crystal; method; remark; n-type barrier height [eV]
Ti2InN(0001)/Ga2AsP(112) [zincblende (110)] stack; ML-r2SCAN+rVV10 with HSE06 band edges; this method failed a lab check; 0.7
Pnma ZrPtGe(100) on F-43m ZrCoBi(110); ML-r2SCAN+rVV10 with HSE06 band edges; this method failed a lab check; 0.6
TaNi3(100)/CaO2H2(0001) stack; ML-r2SCAN+rVV10 with HSE06 band edges; this method failed a lab check; 1.9
RuO2(100)/In4Se3(100) stack; ML-r2SCAN+rVV10 with HSE06 band edges; this method failed a lab check; 0.4
YSe(100)/CaZrO3(010) stack; ML-r2SCAN+rVV10 with HSE06 band edges; this method failed a lab check; 0.6
R-3m Sb(01-15) on P63/mmc Al5C3N(0001), fit 2; ML-r2SCAN+rVV10 with HSE06 band edges; this method failed a lab check; 1.4
Au(111)/RbPrSe2(0001) stack; ML-r2SCAN+rVV10 with HSE06 band edges; "this method failed a lab check; 4f levels left out"; 2.5
R-3m B13C2(0001) on Immm Li2PdO2(001); ML-r2SCAN+rVV10 with HSE06 band edges; this method failed a lab check; 1.1
Pm-3m SrHg(100) on P4/nmm BaZrN2(001); ML-r2SCAN+rVV10 with HSE06 band edges; this method failed a lab check; 0.8
CoS2(100)/AlF3(10-14) stack; ML-r2SCAN+rVV10 with HSE06 band edges; this method failed a lab check; 3.5
Mo(110)/CuScO2(10-10) stack; ML-r2SCAN+rVV10 with HSE06 band edges; this method failed a lab check; 1.7
LaRu2(100)/KMgF3(100) stack; ML-r2SCAN+rVV10 with HSE06 band edges; this method failed a lab check; 2.8
AuZn(110)/ZnGeP2(110) stack; ML-r2SCAN+rVV10 with HSE06 band edges; this method failed a lab check; 1.1
Cu2GeTe3(010)/AlAs(110) stack; ML-r2SCAN+rVV10 with HSE06 band edges; this method failed a lab check; 1.0
YNi2(100)/Nb2O5(100) stack; ML-r2SCAN+rVV10 with HSE06 band edges; this method failed a lab check; 0.2
TaAs2(20-1)/tetragonal SnSe(100) stack; ML-r2SCAN+rVV10 with HSE06 band edges; this method failed a lab check; 0.5
Cu(110)/Li3Sb(110) stack; ML-r2SCAN+rVV10 with HSE06 band edges; this method failed a lab check; 0.5
FeNi3(110)/CaS(100) stack; ML-r2SCAN+rVV10 with HSE06 band edges; this method failed a lab check; 0.8
Au(110)/Ba2ZnN2(110) stack, coincidence cell 2; ML-r2SCAN+rVV10 with HSE06 band edges; this method failed a lab check; 0.3
hexagonal C(0001)/CaSO4(001) stack; ML-r2SCAN+rVV10 with HSE06 band edges; this method failed a lab check; 4.1
MgAg(110)/CdGeAs2(101) stack; ML-r2SCAN+rVV10 with HSE06 band edges; this method failed a lab check; 0.1
MoN(10-10)/BaB2Se6(001) stack; ML-r2SCAN+rVV10 with HSE06 band edges; this method failed a lab check; 1.2
AuSn(10-10)/RbI(110) stack, coincidence cell 3; ML-r2SCAN+rVV10 with HSE06 band edges; this method failed a lab check; 2.2
Cd(0001)/CoF2(101) stack; ML-r2SCAN+rVV10 with HSE06 band edges; this method failed a lab check; 2.0